- Sc₂TiAs₃ [No. 62]: ML-r2SCAN plasma frequency ω_p 2.87 eV
- Mo₂N [No. 59]: ML-r2SCAN plasma frequency ω_p 4.46 eV
- Zr3Ti2Zn3 [Immm]: ML-r2SCAN plasma frequency ω_p 2.30 eV
- Cs₂Sc₂Sb₂Te [No. 139]: ML-r2SCAN+rVV10 plasma frequency ω_p 1.08 eV
- FeSiP2 [Pmn21]: ML-r2SCAN plasma frequency ω_p 1.33 eV
- Mn3N [P-6m2]: ML-r2SCAN ħω_p (r²SCAN) 2.93 eV
- LaVNiP₂ [No. 119]: ML-r2SCAN plasma frequency ω_p 1.86 eV
- AgIn5Se8 [F-43m]: ML-r2SCAN plasma frequency ω_p 0.57 eV
- FeCo₆Ge₁₁ [No. 167]: ML-r2SCAN plasma frequency ω_p 2.40 eV
- Sc8Ag2Au [C2/m]: ML-r2SCAN plasma frequency ω_p 1.53 eV
- Ca₆Ni₂Mg [No. 71]: ML-r2SCAN plasma frequency ω_p 2.41 eV
- Ta₂GeN [No. 194]: ML-r2SCAN plasma frequency ω_p 5.58 eV
- Mg₁₆Cu₄Ir [No. 69]: ML-r2SCAN plasma frequency ω_p 5.15 eV
- Sc₈As₃P₃S [No. 166]: ML-r2SCAN plasma frequency ω_p 3.01 eV
- Zr4BSb3 [Cmmm]: ML-r2SCAN plasma frequency ω_p 2.73 eV
- ZrRhPdAu [Pmmm]: ML-r2SCAN plasma frequency ω_p 2.64 eV
- Y2ScC [Cmcm]: ML-r2SCAN plasma frequency ω_p 1.88 eV
- LaNiRuPt2 [I-4m2]: ML-r2SCAN plasma frequency ω_p 3.42 eV
- Ti6GaIn [Pm-3]: ML-r2SCAN plasma frequency ω_p 2.41 eV
- Zr₂Ga₂Co₃ [No. 63]: ML-r2SCAN plasma frequency ω_p 2.32 eV
- CaYIn₆Cu₉Ir₉ [No. 4]: ML-r2SCAN plasma frequency ω_p 2.58 eV
- K₂PtIn [No. 129]: ML-r2SCAN plasma frequency ω_p 3.31 eV
- Ca₃Ir₂Al₂ [No. 57]: ML-r2SCAN plasma frequency ω_p 2.13 eV
- CaIr2Ga3 [Cmcm]: ML-r2SCAN, from the Fermi surface directionally averaged Drude plasma energy 3.89 eV
- Rh₂HfSn [No. 194]: ML-r2SCAN plasma frequency ω_p 4.33 eV
- EuCo₂Ge₃ [No. 63]: ML-r2SCAN plasma frequency ω_p 2.20 eV
- Co₃RuPd₃ [No. 176]: ML-r2SCAN plasma frequency ω_p 3.79 eV
- Co₅Zn₂GaSi₂ [No. 99]: ML-r2SCAN plasma frequency ω_p 3.94 eV
- MnRhTiO₆ [No. 163]: ML-r2SCAN+U plasma frequency ω_p 1.28 eV
- CuTe₃ [No. 123]: ML-r2SCAN plasma frequency ω_p 7.45 eV
- Y₃Pt₈Al [No. 160]: ML-r2SCAN plasma frequency ω_p 3.19 eV
- BaYNiS₃ [No. 63]: ML-r2SCAN plasma frequency ω_p 1.16 eV